# ML estimates for possibly hypothetical materials (not simulated directly)

| Formula | Symmetry | Functional | Remark | Result |
|---|---|---|---|---|
| Mn2Zn6CrAg12 | Cmcm | ML-DFT-r2SCAN | - | predicted band gap 0.00 eV |
| Li$_{2}$S(111) on an Er$_{2}$O$_{2}$Se(0001) substrate, lattice match 3 | - | ML-r2SCAN+rVV10 with HSE06 band edges | 4f levels left out | VBM of Li$_{2}$S relative to Er$_{2}$O$_{2}$Se -0.90 eV |